All values below are estimates from a machine-learned model of what the named method would give, not calculations or measurements. Some random noise has been added.

Estimated r2SCAN puts the energy of segregation (dopant at the optimal interface site minus dopant in the semiconductor) for an interstitial Ru atom in the interfacial region of Ni3Ge/Si(110) (remark: an idealized interface) at -2.2 eV.
Entry for the first-neighbour pair formed by the H_Ge substitutional defect and a single Zn interstitial in SiGe: estimated HSE06 pairing energy (isolated neutral defects minus neutral pair, positive if bound) = about 3.8 eV.
Turning to Mo-ended CuAl2-type Mo2B(001) coated with Sn(100), with 8.2e14 atoms/cm² of Ti at the boundary (remark: not checked against measurements), the estimated r2SCAN relaxed adhesion energy (work per area to split the interface, minimized over which surface keeps the impurity) amounts to about 2.6 J/m2.
We consider the 1NN complex of a single Pd atom replacing Ge with one O atom in an interstitial position in SiGe, for which the estimated HSE06 defect-pair binding energy (all species neutral, positive for attraction) is 0.25 eV.
The estimated r2SCAN data give the dopant segregation energy (positive if the dopant prefers the semiconductor interior to every interface site) for one S atom in an interstitial position at the interface that Si(111) forms with Nb3Ga (remark: an idealized interface) as -2.4 eV.
Question: For Rh(001) bonded to β-gallia-type Ga2O3(100) with 8.5 atoms/nm² of N in between (remark: this method failed a lab check: a work of adhesion's change between two substrates), what is the work of adhesion (energy per area to part the interface into relaxed surfaces, leaving the impurity where the energy is lower) in estimated r2SCAN+rVV10? Answer: 0.7 J/m2.
For an interface between amorphous Ga0.9Al0.1O1.5 and Si(001) containing Al substituting for Si (remark: an idealized interface; a learned potential made the glass), the segregation energy per atom (most stable interface position minus a position inside the semiconductor) expected from estimated r2SCAN is -1.64 eV.
Evaluating the neutral-state binding energy for the Pt-on-Si substitution adjacent to an extra Zr atom between lattice sites in 3C-SiC with estimated HSE06 gives 4.9 eV.
If estimated HSE06 is used for the Na_i defect and Bi at a site normally held by O side by side in SnO2 (P42/mnm), the resulting neutral binding energy (referenced to the two isolated neutral defects, positive if pairing is favoured) is about 0.2 eV.
[estimated HSE06] The binding energy (separated minus paired, all defects neutral) for a pair of adjacent defects in WSe2 (P63/mmc) comprising substitutional Li on the W site and a vacant Se site is 1.4 eV.
